Output of a DFT surrogate (not first-principles results)

Task: estimate the ML-DFT-r2SCAN result for Li2AlH5 [Cmcm].
Answer: distance to the next conduction band 0.80 eV

Q: What does ML-r²SCAN+rVV10 give for triclinic AlPSe₃S [P1, #1]?
A: The distance to the next conduction band is 1.53 eV.

Q: What does ML-DFT-r2SCAN give for monoclinic VO₅As [Cc, #9]?
A: The distance to the next conduction band is 0.10 eV.

Task: estimate the ML-DFT-r2SCAN result for rhombohedral Al₂CaAs₂Se₇ [R32, #155].
Answer: distance to the next conduction band 0.15 eV